Estimated by a model fitted to DFT

1. PtAl(111) (P213) covered by Mo(110) (Im-3m): ML-estimated r2SCAN+rVV10 interface separation energy 4.1 J/m²
2. In(110) (I4/mmm) covered by Y4C5(110) (Pbam): ML-estimated r2SCAN+rVV10 interface separation energy 1.4 J/m²
3. LaOF(001) (P4/nmm) covered by BaS(100) (Fm-3m): ML-estimated r2SCAN+rVV10 interface separation energy 0.7 J/m²
4. ScAuSn(100) (F-43m) covered by HfN(100) (Fm-3m): ML-estimated r2SCAN+rVV10 (remark: this method failed a lab check: work of separation) interface separation energy 1.7 J/m²
5. YSF(10-10) (P63/mmc) covered by BaZrO3(100) (Pm-3m): ML-estimated r2SCAN+rVV10 interface separation energy 0.6 J/m²
6. BeAl2O4(100) (Pnma) covered by CuAlO2(01-12) (R-3m): ML-estimated r2SCAN+rVV10 interface separation energy 1.2 J/m²
7. CaTe(100) (Fm-3m) covered by HfPdSn(100) (F-43m): ML-estimated r2SCAN+rVV10 interface separation energy 1.6 J/m²
8. Mo2C(101) (Pbcn) covered by Ti2InN(10-10) (P63/mmc): ML-estimated r2SCAN+rVV10 interface separation energy 3 J/m²
9. Fm-3m CeO2(111) on F-43m GaN(110): ML-estimated r2SCAN+rVV10 interface separation energy 1.4 J/m²
10. Co2Si(100) (Pnma) covered by LaPb3(110) (Pm-3m): ML-estimated r2SCAN+rVV10 interface separation energy 2.7 J/m²
11. HfN(100) (Fm-3m) covered by Sb2Te(0001) (P-3m1): ML-estimated r2SCAN+rVV10 interface separation energy 1.1 J/m²
12. P-6m2 WC(10-10) on I-42d MgSiAs2(101): ML-estimated r2SCAN+rVV10 (remark: this method failed a lab check: work of separation) interface separation energy 1.8 J/m²
13. Rh(111) (Fm-3m) covered by Nb4N5(001) (I4/m): ML-estimated r2SCAN+rVV10 interface separation energy 3.2 J/m²
14. BaSnO3(100) (Pm-3m) covered by NbGa3(001) (I4/mmm): ML-estimated r2SCAN+rVV10 (remark: this method failed a lab check: work of separation) interface separation energy 1.9 J/m²
15. Ga4GeO8(20-1) (C2/m) covered by TbZn(110) (Pm-3m): ML-estimated r2SCAN+rVV10 (remark: this method failed a lab check: work of separation) interface separation energy 1.5 J/m²
16. BaSnO3(110) (Pm-3m) covered by Cu3Ge(100) (Pmmn): ML-estimated r2SCAN+rVV10 (remark: this method failed a lab check: work of separation) interface separation energy 1.2 J/m²
17. Ba3As2O8(0001) (R-3m) covered by Pd(110) (Fm-3m): ML-estimated r2SCAN+rVV10 (remark: this method failed a lab check: work of separation) interface separation energy 0.7 J/m²
18. I4/mcm CoSn2(110) on I4/mmm ZrAl3(101): ML-estimated r2SCAN+rVV10 interface separation energy 2.4 J/m²